ML-r²SCAN gives BaAuIn in #62 a Young's modulus of 45.7 GPa.

ML-r2SCAN shifted to the HSE06 gap gives LaYScAlO6 in #77 a birefringence in the long-wavelength limit of 0.0206.

ML-r²SCAN predicts that Sr3SnGe3 in #63 has a Poisson's ratio ν of 0.229.

ML-r²SCAN gives Ca6Y6Fe2Sn7Au3 in #38 a lattice vibrational free energy at 600 K of -204 meV/atom.

ML-r²SCAN predicts that ordered AgAlSe0.5Te1.5 in #5 has a maximum longitudinal piezoelectric strain coefficient of 3.4 pC/N.

ML-HSE06 gives MgPtWO6 in #163 a clamped-ion polarisability of 13.9 Å³ per formula unit.

ML-r²SCAN predicts that BaAgMnGa2 in #44 has a stiffness matrix element C44 of 33.9 GPa.

ML-r2SCAN+rVV10 predicts that tetragonal BaCu2O2(112) deposited on cubic GaN(110) has an interface dipole Δ of -1.63 eV.

ML-r²SCAN predicts that SrAlSnCl in P3m1 has an effective mass of electrons along the crystallographic c axis of 1.27 m₀.

ML-r²SCAN predicts that LuGaP2S8 in #16 has a r2SCAN E_g w/o SOC of 2.61 eV.

ML-r²SCAN predicts that Sc2Co3In in #194 has a stiffness matrix element C44 of 32.7 GPa.

ML-r²SCAN gives MgMnCo2Pd2Au13 in #123 an interband ε_2 at 5 eV of 5.41.